{"compound": "Tl2S3", "space_group": "R-3", "system": "at 300 K", "method": "ML-DFT-r2SCAN", "lattice thermal conductivity at a grain size of 100 nm [W m⁻¹ K⁻¹]": 0.54}
{"compound": "Mg4HgP2AuSe3", "space_group": "C2", "method": "ML-DFT-r2SCAN", "volume per atom [Å^3/atom]": 24.4}